Values estimated by a neural network

Q: What does ML-DD-r2SCANH give for SrZnOSe (P212121)?
A: The excess of the least direct gap over the band gap by DD-r2SCANH is 0.000 eV.

Task: estimate the ML-DD-r2SCANH with spin-orbit coupling result for cubic GeTe4S2 (I23, cubic).
Answer: excess of the least direct gap over the band gap by DD-r2SCANH 0.063 eV

Task: estimate the ML-DD-r2SCANH with spin-orbit coupling result for Ra2F5 (C2/m).
Answer: excess of the least direct gap over the band gap by DD-r2SCANH 0.019 eV

Task: estimate the ML-DD-r2SCANH with spin-orbit coupling result for Cd4V2O9 (P21).
Answer: excess of the least direct gap over the band gap by DD-r2SCANH 0.023 eV